Source of all values: a machine-learned model estimating the named method's output, not calculations or measurements. Some random noise has been added.

According to ML-HSE06, the binding energy (cost of moving the two defects far apart, all species neutral) for the Li_Si substitutional defect and Sn on a host lattice site in adjacent positions in the silicon lattice equals 0.78 eV.
Modelling Mo on a host lattice site directly beside a substitutional O atom in silicon with ML-HSE06, one finds that the neutral binding energy (referenced to the two isolated neutral defects, positive if pairing is favoured) is 2.1 eV.
The neutral complex binding energy for a complex of the Pt_i defect and a single O atom replacing Ge at nearest-neighbour separation in SiGe, according to ML-HSE06, is about 2.3 eV.
System: the 1NN complex of the B interstitial with the F_Si substitutional defect in SiGe; functional: ML-HSE06; neutral-state binding energy: 3.8 eV.
Applied to the defect in Si made by adding a single Mo interstitial to a vacancy whose nearest neighbours include three Al, ML-HSE06 gives the interstitial trapping energy (energy before capture minus energy after, neutral charge states throughout) as about 2.2 eV.
For the defect-defect binding energy of interstitial Ru in the first coordination shell of one Ba atom in place of a host Si atom in SiGe, ordered as zinc blende (the real alloy is random) (remark: all defects neutral), ML-HSE06 yields 2.0 eV.
The predicted interstitial-to-cluster binding energy for one Al atom in an interstitial position held at the Ga4V cluster in germanium (remark: all defects neutral), using ML-HSE06, is about 3.6 eV.
System: substitutional Be in the first coordination shell of a substitutional H atom in Si (Fd-3m) (remark: all defects neutral); functional: ML-HSE06; defect-pair binding energy: 1.89 eV.
With exchange and correlation described by ML-HSE06, the capture energy (drop in energy on adding one neutral interstitial to the neutral cluster) for Co at an interstitial site held at a cluster of two S substituted next to a vacancy in Ge (Fd-3m) is 2.6 eV.
The table lists the ML-HSE06 total association energy (energy released when the vacancy and all dopants come together, all species neutral) for a dopant-vacancy complex of composition SbZn2V in Si as 5.63 eV.
For an interstitial Cr atom trapped by the vacancy-dopant cluster BeV in silicon, the ML-HSE06 interstitial trapping energy (energy before capture minus energy after, neutral charge states throughout) is 2.83 eV.
Property: stepwise interstitial binding energy; system: the defect in Ge made by adding one Al atom in an interstitial position to the Mg4V complex (remark: all defects neutral); ML-HSE06 value: 3.5 eV.
The ML-HSE06 functional places the interstitial-to-cluster binding energy for one Na atom in an interstitial position bound to a single N3V defect in Si (remark: all defects neutral) at about 3.81 eV.
[ML-HSE06] The pair stabilization energy (energy saved by combining two neutral defects into a neutral complex) for a single O atom replacing Si as a nearest neighbour of an interstitial Zn atom in SiGe is about 2.91 eV.
Method: ML-HSE06; property: binding energy (cost of moving the two defects far apart, all species neutral); structure: the nearest-neighbour pair of the Se-on-Si substitution and one Sc atom in place of a host Ge atom in SiGe, ordered as zinc blende (the real alloy is random); value: 2.7 eV.
ML-HSE06 predicts the defect-pair binding energy (all species neutral, positive for attraction) for Sc on the Si sublattice directly beside P substituting for Si in SiGe, ordered as zinc blende (the real alloy is random) to be 1.0 eV.
